Output of a DFT surrogate for materials that may not exist (not simulated directly):

TaTi deposited on HfO2, interfacial oxygen 2 nm⁻² by ML-r2SCAN (remark: a learned potential made the glass) -> unrelaxed work of separation 3.78 J/m²
CrCuAs2S6 in bilayer form by ML-r2SCAN+rVV10 (remark: this method failed a lab check) -> work of separation 0.288 J/m²
Rb2CaCe2S6 (rubidium calcium cerium sulfide) (C2/m), (100) surface by ML-r2SCAN+rVV10 -> ionization energy 4.52 eV
As(0001)/Na2HgO2(001) stack by ML-r2SCAN+rVV10 with HSE06 band edges (remark: this method failed a lab check) -> electron barrier 2.03 eV
PdTe2/1L-ZrSe3 by ML-r2SCAN+rVV10 -> unrelaxed work of separation 0.32 J/m²
K3YSiSnO7 (I4/mmm) by ML-r2SCAN -> hole mass 2.58 m_e
EuMn2O8 (europium manganese oxide) (P-3m1) by ML-HSE06 -> estimated band gap 0.00 eV
TaN(110)/1L-GeS by ML-r2SCAN+rVV10 with HSE06 band edges (remark: this method failed a lab check) -> electron barrier 1.22 eV
CaHg3Cd12Se16 (calcium mercury cadmium selenide) (I-43m), (321) surface by ML-r2SCAN -> surface energy 0.42 J/m²
Zr6C2NSn3 (C2/m) by ML-r2SCAN -> plasma frequency 4.16 eV
(ZnO)0.701(Ga2O3)0.175(In2O3)0.123 glass by ML-r2SCAN+rVV10 (remark: a learned potential made the glass) -> formation energy -1.72 eV/atom
CuIn3Rb3Sb3Te6 (P1) by ML-r2SCAN+rVV10 -> electron effective mass 0.44 electron masses
SbPS4 (C2) by ML-r2SCAN+rVV10 -> hole mass 1.03 m_e
Mn-Ru-Ir compound Mn2RuIr9 (P4/mmm) by ML-r2SCAN -> formation energy -0.16 eV per atom
Sc-Pt compound ScPt (Cmcm) by ML-r2SCAN+rVV10 -> shear modulus 43.4 GPa
InCl2Br (Immm) by ML-r2SCAN+rVV10 -> bulk modulus 19.7 GPa